# Estimates from a network trained on simulations (not first-principles results)

When amorphous Si0.65Ge0.35O0.6N0.93 is calculated with ML-r2SCAN+rVV10 (remark: a learned potential made the glass), the Young's modulus is 154 GPa.

When amorphous BO0.38N0.74 is calculated with ML-r2SCAN+rVV10 (remark: a learned potential made the glass), the Young's modulus is 118 GPa.

When amorphous Hf0.69Al0.31O1.02N0.55 is calculated with ML-r2SCAN+rVV10 (remark: a learned potential made the glass), the Young's modulus is 166 GPa.

When amorphous C54Si34B12 at 1.547 g/cm³ is calculated with ML-r2SCAN+rVV10 (remark: a learned potential made the glass), the Young's modulus is 94 GPa.